Estimated by a model fitted to DFT

- tetragonal Ni2B(101) covered by fcc Pd(111): surrogate r²SCAN+rVV10 work of separation 4.18 J m-2
- P-3m1 NiTe2(0001) on P-3m1 Tm2O2S(0001): surrogate r²SCAN+rVV10 (remark: this method failed a lab check: work of separation) work of separation 0.55 J m-2
- cubic SrS(100) covered by tetragonal Mn2Au(001): surrogate r²SCAN+rVV10 (remark: this method failed a lab check: work of separation) work of separation 0.92 J m-2
- P63/mmc Ti2AlN(0001) on Fm-3m Th(100): surrogate r²SCAN+rVV10 work of separation 3.07 J m-2
- cubic BaZrO3(110) covered by cubic CdSe(110): surrogate r²SCAN+rVV10 work of separation 1.05 J m-2
- orthorhombic HfSi2(001) covered by CrB-type TaB(111): surrogate r²SCAN+rVV10 work of separation 3.83 J m-2
- Pnma K2SO4(100) on Pnma LaGaO3(110): surrogate r²SCAN+rVV10 work of separation 1.12 J m-2
- Fd-3m YRh2(100) on Im-3m Mo(100): surrogate r²SCAN+rVV10 work of separation 4.42 J m-2
- tetragonal Pd4Se(001) covered by cubic LaTe(100): surrogate r²SCAN+rVV10 work of separation 2.75 J m-2
- orthorhombic Ag2BaSnS4(010) covered by bcc Nb(100): surrogate r²SCAN+rVV10 (remark: this method failed a lab check: work of separation) work of separation 2.89 J m-2
- spinel Mg2GeO4(111) covered by tetragonal PdHg(101): surrogate r²SCAN+rVV10 (remark: this method failed a lab check: work of separation) work of separation 1.37 J m-2
- β-Mn-type Mo3Al2C(100) covered by C15 ScNi2(100): surrogate r²SCAN+rVV10 work of separation 4.32 J m-2
- orthorhombic Cu3Ge(100) covered by CsCl-type LiTl(100): surrogate r²SCAN+rVV10 work of separation 1.57 J m-2
- cubic RuAl(100) covered by tetragonal Hf2Si(001): surrogate r²SCAN+rVV10 work of separation 6.81 J m-2
- trigonal Ge2Sb2Te5(0001) covered by cubic Nb3Ge(111): surrogate r²SCAN+rVV10 (remark: this method failed a lab check: work of separation) work of separation 2.47 J m-2
- I4/mmm Na2HgO2(001) on I-4 BPO4(100): surrogate r²SCAN+rVV10 work of separation 0.3 J m-2